# Values estimated by a neural network for known or invented materials

ML-r2SCAN+U+rVV10 gives Li2PbMoF8 (P-1) a valence-band separation Ev1 − Ev2 within the VBM spin channel of 0.16 eV.
ML-DFT (r2SCAN) predicts that AuInAg2 (P2_1/m, no. 11) has a negative of the ratio of the real to the imaginary part of the permittivity at 633 nm of 1.4.
ML-r2SCAN+U gives Rb3FeI3Br2F (Pc) a highest magnetic moment on any atom of 3.9 Bohr magnetons.
ML-r2SCAN+U shifted to the HSE06 gap gives Ni2Fe4Ga3Rb3K6O18 (C2/m, no. 12) a double refraction at long wavelengths of 0.15.
ML-r2SCAN shifted to the HSE06 gap predicts that MgSi12GeC9 (P3m1) has an absorption threshold for vertical transitions at α = 1 μm⁻¹ of 3.1 eV.
ML-DFT (r2SCAN) gives Ti2ScC (Cmcm) a 11 component of the elastic stiffness tensor in Voigt notation of 239 GPa.
ML-DFT (r2SCAN) gives Mn2YbGe2 (I4/mmm, no. 139) an intensity reflection coefficient at 650 nm of 48 %.
ML-DFT (r2SCAN) predicts that La3V8Pd (P3m1, no. 156) has an imaginary part of the dielectric function at 633 nm of 28.